Values estimated by a neural network for real and hypothetical materials (not first-principles results)

crystal, symmetry, case, functional, remark, result
orthorhombic ReLa3O7, Amm2, -, ML-r²SCAN, -, estimated band gap 0.61 eV
orthorhombic PtAgY2, Amm2, -, ML-r²SCAN, -, shear modulus 26.0 GPa
monoclinic Y3RbCs2Br12, C2, -, ML-r²SCAN, -, estimated band gap 4.54 eV
orthorhombic Ga2BaSe4, Fddd, "interstitial H atom, in the growth that favours it most", ML-r²SCAN+rVV10 with HSE06 band edges, further charges may be stable, formation energy with Fermi level in mid gap 1.85 eV
tetragonal Os4Ir5Mn3Hf, P4/mmm, -, ML-r²SCAN, without LO-TO splitting, top optical phonon 245 cm-1
tetragonal Ti2N (110)/thortveitite-type In2Si2O7 (010) stack, -, -, ML-r²SCAN+rVV10 with HSE06 band edges, this method failed a lab check, electron barrier 0.40 eV
tetragonal MnCdI4, I41cd, -, ML-r²SCAN+rVV10, -, bulk modulus 16.2 GPa
Sn (100) in contact with HfGeO4 (112), -, -, ML-r²SCAN+rVV10, this method failed a lab check, work of separation 1.11 J/m²
orthorhombic Ru6Nb5Li, Immm, -, ML-r²SCAN, -, shear modulus 87 GPa
NbPt2/BeTe (001) metal-semiconductor junction, -, -, ML-r²SCAN, -, interface energy 1.21 J/m²
a-Si0.55Al0.3Ta0.15O1.4N0.35, -, -, ML-r²SCAN, a learned potential made the glass, estimated gap with tail states 2.93 eV
hexagonal FeCa2O2N, P63mc, -, an ML model of an optimally tuned hybrid with spin-orbit coupling, -, estimated band gap 3.32 eV
tetragonal GaInCuAgTe4, I-4, Sn dopant on an In site, ML-HSE, further charges may be stable, transition level above valence band (+1/0) 0.73 eV
CuZn (110) in contact with α-cristobalite-structured SiO2 (001), -, -, ML-r²SCAN+rVV10 with HSE06 band edges, -, electron barrier 3.36 eV
tetragonal Ta4Ho3SrSi12, I41/amd, "neutral missing Ho atom, Ho-rich", ML-r²SCAN, -, defect formation energy 3.98 eV
tetragonal Co7Ba2Si, P-4m2, -, ML-r²SCAN, -, shear modulus 24.9 GPa
triclinic AuAlF6, P-1, "(010)-oriented surface, from the bulk band edges", ML-HSE, -, ionization energy 11.00 eV
Cd7MgSr8O16, Cm, (11-2) surface, ML-r²SCAN, -, surface energy 0.74 J/m2
tetragonal GaPt4Ag3, I4/mmm, (114)-oriented surface, ML-r²SCAN, -, surface energy 1.28 J/m2
monoclinic SnSr8Ge3O16, Cc, "(110)-oriented surface, from the bulk band edges", ML-r²SCAN, -, ionization energy 5.47 eV
palmierite-type Sr3V2O8 (0001) on an inverse perovskite K3AuO (110) substrate, -, -, ML-r²SCAN+rVV10 with HSE06 band edges, -, valence offset (film less substrate) -2.46 eV
Ca2CuAu2, Immm, "neutral Au vacancy, Au-rich", ML-r²SCAN, -, defect formation energy 1.68 eV
Be3Zn2HgS6, I422, -, ML-r²SCAN, -, mean lattice thermal conductivity with one isotope of each element at 300 K by the Boltzmann equation in r2SCAN 4.0 W/(m K)
hexagonal NbAu2 (10-10)/rhombohedral RbLaSe2 (0001) stack, -, -, ML-r²SCAN+rVV10 with HSE06 band edges, this method failed a lab check, electron barrier 2.49 eV
"rutile-type RuO2 (110) on a tetragonal Nb3Si2 (100) substrate, coincidence cell 3", -, -, ML-r²SCAN+rVV10, this method failed a lab check, work of separation 4.30 J/m²
a-Ga0.57Ta0.26Al0.17O1.13N0.42, -, -, an ML model of a learned potential, -, density 5.37 g/cm³
amorphous Si59Cu41 oxide, -, -, ML-r²SCAN+rVV10, a learned potential made the glass, density 3.11 g/cm³
hexagonal dihafnium sulfide (Hf2S), P63/mmc, (10-14)-oriented surface, ML-r²SCAN, -, surface energy 1.79 J/m2
orthorhombic Al2Sb2Se3S3, Cmce, native S interstitial, ML-r²SCAN, further charges may be stable, transition level above valence band (+1/0) 0.43 eV
triclinic C15H16AlN3O, P-1, Cl dopant on an O site, ML-HSE, further charges may be stable, transition level above valence band (+1/0) 1.61 eV
Al with Re in solid solution (900 K), -, -, ML-r²SCAN, -, free energy of segregation to grain boundaries -0.29 eV
amorphous Al73La27 oxide, -, -, ML-r²SCAN+rVV10, a learned potential made the glass, density 4.21 g/cm³